Predictions of a model fitted to DFT for real and hypothetical materials:

Formula & Space group & Method & Result \\
\hline
Rb$_2$SnO$_2$ & #19 & ML-r2SCAN meta-GGA & predicted least direct gap 2.57 eV \\
Sc$_{6}$PrLaAs$_{8}$ & Cmmm & ML-r2SCAN meta-GGA & interband ε2 (1.5 eV) 13.9 \\
K$_2$PdTh$_4$ & #12 & ML-HSE06 hybrid DFT & volume 38.6 Å³ per atom \\
ordered Cs$_{0.5}$Li$_{0.5}$SrI$_3$ & #146 & ML-r2SCAN+rVV10 shifted to the HSE06 gap & refractive index at 589 nm (across c) 1.86 \\
CsK$_2$CdH$_5$ & #140 & ML-r2SCAN meta-GGA & distance to the next conduction band 0.30 eV \\
Sc$_2$Rh$_4$Zn$_2$B & #139 & ML-r2SCAN meta-GGA & formation energy with spin-orbit coupling -0.78 eV/atom \\
Sn$_5$Mn$_2$ & #15 & ML-r2SCAN meta-GGA & absorption of a small sphere in water (700 to 1350 nm) 2.85 μm²/μm³ \\
Co$_2$Fe$_2$Ag & #12 & ML-r2SCAN meta-GGA & reflectance (550 nm) 56.1 % \\